Estimates, from a fitted model

ML-estimated average atomic volume [Å³]:
Mn6CoGe4: 13.73
Li3Zn2H3C2SO5: 11.70
LiNb0.66Ta0.34O3: 10.55
RbY2CuSe4: 26.0
C3NF3: 12.63
NiPd0.9Pt0.1: 12.97
Rb2CeF5: 19.89
KMgCO3F: 12.47
H4N2TeSO2: 12.23
YTlCd: 24.7
SrH4S4O6: 13.62
HfSi2K2O7: 13.90
AgFeF4: 13.30
Se4H11O2N2I: 13.91
CoC34S4: 12.60
Ag3Li3Al0.6Fe1.4F12: 12.03